These calculated values have been blurred a little, so none is exact.

The valence band discontinuity ΔE$_v$ (positive if higher in InAs) that approximate HSE06 assigns to the interface of InAs on GaSb(001) is about -0.53 eV.
The approximate HSE06 functional places the valence band discontinuity ΔE$_v$ (positive if higher in GaAs) for the GaAs/Ge(001) interface at about -0.75 eV.
We report the approximate r2SCAN valence band discontinuity ΔE$_v$ (positive if higher in Ge) for the interface of Ge on Si0.25Ge0.75(001) (remark: the alloy is an ordered stand-in) as about 0.2 eV.
If approximate r2SCAN is used for the interface between In$_{0.5}$Al$_{0.5}$P and the In$_{0.5}$Ga$_{0.5}$P(001) substrate, the resulting valence band discontinuity ΔE$_v$ (positive if higher in In$_{0.5}$Al$_{0.5}$P) is about -0.18 eV.
We report the approximate HSE06 valence band discontinuity ΔE$_v$ (positive if higher in Al$_{0.25}$Ga$_{0.75}$N) for the interface between Al$_{0.25}$Ga$_{0.75}$N and the GaN(0001) substrate as -0.3 eV.
Modelling the interface between Al$_{0.5}$Ga$_{0.5}$As and the GaAs(001) substrate with approximate r2SCAN, one finds that the valence band discontinuity ΔE$_v$ (positive if higher in Al$_{0.5}$Ga$_{0.5}$As) is -0.27 eV.
For the Si$_{0.75}$Ge$_{0.25}$/Si(001) interface (remark: the alloy is an ordered stand-in), the valence band discontinuity ΔE$_v$ (positive if higher in Si$_{0.75}$Ge$_{0.25}$) at the approximate HSE06 level of theory is about 0.15 eV.
Within approximate HSE06, the valence band discontinuity ΔE$_v$ (positive if higher in Ge) for the Ge/Si(110) interface comes to 0.80 eV.
For the interface between In$_{0.5}$Al$_{0.5}$P and the In$_{0.5}$Ga$_{0.5}$P(001) substrate, the valence band discontinuity ΔE$_v$ (positive if higher in In$_{0.5}$Al$_{0.5}$P) at the approximate HSE06 level of theory is about -0.24 eV.
